Neural-network predictions for known or invented materials (not simulated directly):

compound, space group, functional, E_form (SOC) [eV/atom]
CaAgAu, P-6m2, ML-r²SCAN, -0.53
As4GeNa9S17Sb, P1, ML-r2SCAN+rVV10, -0.80
InKSb6ZnZr, I-42d, ML-r2SCAN+rVV10, -0.31
In2YPaS4, P2/m, ML-r2SCAN+rVV10, -1.45
AlPt5Sc6, Fm-3m, ML-r²SCAN, -1.16
Bi8MoTa3, R-3m, ML-r2SCAN+rVV10, 0.13
AlAu2Zn4, C2/m, ML-r²SCAN, -0.19
FeO6RaSn2, P1, ML-r2SCAN+U, -2.04
Ba2CaMg2P4Sr, Cmc21, ML-r2SCAN+rVV10, -1.24
Au6InY2, P-3m1, ML-r²SCAN, -0.65
Be3FeZr, Cmcm, ML-r²SCAN, -0.10
Ba2MgGeSb5Au6, I-43m, ML-r²SCAN, -0.49